These calculated values have been blurred a little, so none is exact

{"formula": "monoclinic hafnium dioxide", "sg": "P2₁/c", "case": "nitrogen-for-oxygen substitution adjacent to an yttrium-for-hafnium substitution", "xc": "approximate HSE06", "pairing energy (N_O⁺⁴ + Y_Hf⁻¹ → (N_O–Y_Hf)⁺³, positive means attraction) [eV]": 1.19}